According to ML-HSEsol, Mg2ZnTe3 in Cc has a static dielectric constant of 8.
At the ML-r²SCAN and r²SCAN+rVV10 level, HfP2O6 in Fdd2 shows a static dielectric constant of 7.